{"formula": "PtSe₂ monolayer on a NbN(100) electrode", "xc": "ML-r2SCAN+rVV10", "rigid work of separation [J m-2]": 1.55}